Machine-learning estimates, not calculations

corundum (Al2O3), Mn atom occupying an Al site next to a N atom at an interstitial site | ML-estimated HSE06 | binding energy (positive if they attract) (Mn_Al(+1) + N_i(+2) → Mn_Al–N_i(+3)) -0.42 eV
α-quartz SiO2, P_O-H_i pair | ML-predicted HSE06 | binding energy in the neutral charge state 4.7 eV
monoclinic HfO2, I_O-N_O complex | surrogate HSE06 | binding energy with pair and constituents neutral 4.17 eV
monoclinic ZrO2, 1NN complex of the I-on-O substitution with a single Ta atom replacing Zr | ML-HSE06 | binding energy with pair and constituents neutral 0.65 eV